ML-r²SCAN gives PdSiZr in #216 (at 300 K) a lattice thermal conductivity κ_pure of isotopically pure material of 24.0 W/(m K).
ML-r2SCAN with HSE06 band edges predicts that Cl on O's site in MoSi2O7 in Cc (remark: further charges may be stable) has a (+/0) donor level above the valence band of 3.05 eV.
ML-r²SCAN predicts that a (101̄1) slab of PrRh₆Si₄ in #187 has a surface formation energy of 2.05 J/m^2.
ML-r²SCAN gives a (100) slab of BaO₂Pd in #14 (from the bulk band edges) an ionization energy of 2.89 eV.
ML-r2SCAN+U+rVV10 gives BaF10Co8O12 in P-1 a me* of 9.1 m₀.
ML-r2SCAN with HSE06 band edges predicts that Sc₃RuC₄ on top of AlSb (001) (remark: this method failed a lab check) has an electron injection barrier of 0.72 eV.
ML-r2SCAN with HSE06's shift predicts that amorphous In₀.₄₃Te₀.₂₇Se₀.₃ (remark: a learned potential made the glass; this method failed a lab check) has an estimated Tauc optical gap of 0.92 eV.
ML-GGA-PBEsol predicts that Al₂PdZr₆ in #189 has an E_f of -0.41 eV/atom.
ML-r²SCAN gives ScHf2Al6 in P6/mmm an intrinsic resistivity at 300 K of 18.0 μΩ·cm.
ML-r²SCAN predicts that amorphous Si64Al30Y6 oxynitride with 24% N (remark: a learned potential made the glass) has an energy of formation per atom of -2.51 eV/atom.
ML-r2SCAN+rVV10 with HSE06 band edges predicts that cubic Na₂Te (111) deposited on cubic BN (100), fit 2 has a VBO (film relative to the substrate) of 0.33 eV.
ML-r2SCAN+rVV10 predicts that Al₃Ba₄In₃Se₁₅Sr₂ in #115 has a G of 20.6 GPa.
ML-r²SCAN gives amorphous Sc₀.₄₆Al₀.₂₄Si₀.₁₆Y₀.₁₄O₁.₅₈ (remark: a learned potential made the glass) an energy of formation per atom of -3.42 eV/atom.
ML-r2SCAN+rVV10 predicts that the (001) surface of Au2SiTe4 in I-42m has a surface formation energy of 0.25 J/m^2.
ML-r2SCAN+rVV10 predicts that Cl₄F₁₂H₁₂HfLi in #1 has an E_f of -1.84 eV/atom.
ML-r2SCAN+rVV10 with HSE06 band edges predicts that cubic Mo (100) deposited on cubic BeS (110) (remark: this method failed a lab check) has an electron injection barrier of 1.46 eV.